Machine-learning estimates, not calculations

According to surrogate r²SCAN+rVV10, a CoSn(0001)/CaAl₄O₇(100) junction (remark: this method failed a lab check: work of separation) has a work per unit area to separate the interface into two free surfaces of 0.86 J m-2.

According to surrogate r²SCAN+rVV10, a Zr₂Ni(110)/Sr₂Ge(100) junction (remark: this method failed a lab check: work of separation) has a work per unit area to separate the interface into two free surfaces of 1.83 J m-2.

According to surrogate r²SCAN+rVV10, a Ru(0001)/ZrRh₃(100) junction has a work per unit area to separate the interface into two free surfaces of 4.78 J m-2.

At the surrogate r²SCAN+rVV10 level, Pnma NiGe(001) on Im-3m Nb(110) shows a work per unit area to separate the interface into two free surfaces of 3.6 J m-2.

At the surrogate r²SCAN+rVV10 level, a cubic TaN(100)/TiRe(100) junction shows a work per unit area to separate the interface into two free surfaces of 6.95 J m-2.

At the surrogate r²SCAN+rVV10 level, a SrPd₂(111)/rhombohedral Ga₂O₃(011̄2) junction (remark: this method failed a lab check: work of separation) shows a work per unit area to separate the interface into two free surfaces of 1.56 J m-2.

According to surrogate r²SCAN+rVV10, an AuSn(0001)/SrSn(010) junction has a work per unit area to separate the interface into two free surfaces of 1.81 J m-2.

At the surrogate r²SCAN+rVV10 level, a Cu₃AsS₄(010)/RbTbSe₂(0001) junction shows a work per unit area to separate the interface into two free surfaces of 0.3 J m-2.

According to surrogate r²SCAN+rVV10, Si₂N₂O(110) covered by Al₃Sc(111) (remark: this method failed its lab check) has a reversible work per unit area to separate the interface into two free surfaces of 1.88 J m-2.

At the surrogate r²SCAN+rVV10 level, a trigonal La₂O₃(011̄1)/NaLuS₂(0001) junction shows a work per unit area to separate the interface into two free surfaces of 0.6 J m-2.

According to surrogate r²SCAN+rVV10, C-terminated W₂C(110) covered by Ir(111) (remark: this method has passed no lab check, and failed one on pairs that react) has a reversible work per unit area to separate the interface into two free surfaces of 3.84 J m-2.

At the surrogate r²SCAN+rVV10 level, a Ta₂B(101)/CsPbF₃(100) junction (remark: this method failed a lab check: work of separation) shows a work per unit area to separate the interface into two free surfaces of 1.99 J m-2.

According to surrogate r²SCAN+rVV10, PtCoO₂(011̄2) covered by CuAu(101) (remark: this method has passed no lab check, and failed one on pairs that react) has a reversible work per unit area to separate the interface into two free surfaces of 1.91 J m-2.

According to surrogate r²SCAN+rVV10, Fd-3m PrPt2(100) on Pm-3m NbO(100) has a work per unit area to separate the interface into two free surfaces of 3.37 J m-2.

According to surrogate r²SCAN+rVV10, a V₃B₂(201)/SrHfO₃(001) junction (remark: this method failed a lab check: work of separation) has a work per unit area to separate the interface into two free surfaces of 2.69 J m-2.

According to surrogate r²SCAN+rVV10, R-3 BiI3(01-12) on P21/m In6S7(100) has a work per unit area to separate the interface into two free surfaces of 0.46 J m-2.